Values estimated by a neural network for real and hypothetical materials (not calculations).

Sc5GeTe4 (space group I4/m), (001) surface by ML-r2SCAN meta-GGA -> surface energy per unit area 0.45 J m⁻²
KRbNp3Te6 (space group P42/m), (101) surface by ML-r2SCAN meta-GGA -> surface energy per unit area 0.35 J m⁻²
Sr2FeRh2 (space group C2/c), (010) surface by ML-r2SCAN meta-GGA -> surface energy per unit area 0.83 J m⁻²
monoclinic MnO6V2 (space group C2/m, #12), (1 1 1) surface by ML-r2SCAN+U -> surface energy per unit area 0.65 J m⁻²
cubic La6Te8Tl (space group Fm-3m, #225), (2 1 1) surface by ML-r2SCAN+rVV10 -> surface energy per unit area 0.68 J m⁻²
rhombohedral AsBiCdK2Rb2 (space group R3m, #160), (10-11) surface by ML-r2SCAN meta-GGA -> surface energy per unit area 0.19 J m⁻²
orthorhombic BaMgO5Sm2 (space group Pnma, #62), (0 1 0) surface by ML-r2SCAN meta-GGA -> surface energy per unit area 1.20 J m⁻²
orthorhombic Mo5PdTa6 (space group Immm, #71), (0 0 1) surface by ML-r2SCAN meta-GGA -> surface energy per unit area 2.72 J m⁻²
rhombohedral CeCoGaO7Rb4 (space group R-3, #148), (21-34) surface by ML-r2SCAN meta-GGA -> surface energy per unit area 0.47 J m⁻²
monoclinic O6P2PdW (space group P2_1/c, #14), (1 0 0) surface by ML-r2SCAN meta-GGA -> surface energy per unit area 0.46 J m⁻²
orthorhombic Rb2Se4Zn3 (space group Ibam, #72), (1 2 3) surface by ML-r2SCAN+rVV10 -> surface energy per unit area 0.42 J m⁻²
tetragonal CN3Nb2Zr2 (space group P4mm, #99), (0 0 1) surface by ML-r2SCAN meta-GGA -> surface energy per unit area 1.44 J m⁻²